Predictions of a model fitted to DFT for materials that may not exist (not simulated directly):

triclinic Cs2TiSnW2O8(PO4)2 (#1) by ML-r2SCAN meta-GGA => clamped-ion permittivity ε∞ computed with the r2SCAN functional 3.03
Pm-3m TiIr3(111) on Fm-3m TaN(100) by ML-r²SCAN+rVV10 (remark: this method failed a lab check) => interfacial work of separation 3.94 J/m2
orthorhombic BaAg4Se3 (#63), selenium antisite on the silver site by ML-HSE06 hybrid DFT (remark: further charges may be stable) => (0/−1) charge transition level above the VBM 0.35 eV
monoclinic Hf2Ta4V2S2O25 (#14) by ML-r²SCAN+rVV10 => average electron effective mass 2.9 mₑ